Learned estimates of DFT results for real and hypothetical materials:

Within ML-HSE06, RbNiCl3 (rubidium nickel chloride) (space group Pnma, orthorhombic) is found to have a high-frequency dielectric constant of 3.01.
Sr2Hf7Nb2CdO22 (space group Cm, monoclinic) was studied in ML-HSE06, where its high-frequency dielectric constant equals 4.21.
Within ML-HSE06, CaSnF6 (space group R-3, rhombohedral) is found to have a high-frequency dielectric constant of 1.91.
Within ML-HSE06, CrRh3O6 (space group R3) is found to have a high-frequency dielectric constant of 7.83.
BaSrBeAs2 (space group P1, triclinic) was studied in ML-HSE06, where its high-frequency dielectric constant equals 7.99.
Ag2CdSnSe3O (space group Cm) was studied in ML-r²SCAN, where its ε∞ (r2SCAN) equals 8.4.
Within ML-r2SCANh, Ca3MgTi6Hg2O18 (space group P-1) is found to have a high-frequency dielectric constant of 4.70.
Cs4BaSb5PbAu3 (space group Amm2) was studied in ML-r²SCAN, where its ε∞ (r2SCAN) equals 8.6.
LaAlO3 (lanthanum aluminate) (space group R-3c, rhombohedral) was studied in ML-r2SCANh, where its high-frequency dielectric constant equals 4.20.
PH7ClF3 (space group P1) was studied in ML-r²SCAN, where its ε∞ (r2SCAN) equals 2.18.
Within ML-r2SCAN and HSE06, ZnAu2O4 (space group Fddd, orthorhombic) is found to have a high-frequency dielectric constant of 5.42.
Bi2Mg6Al3SbTe6 (space group P31m, trigonal) was studied in ML-r²SCAN, where its ε∞ (r2SCAN) equals 7.16.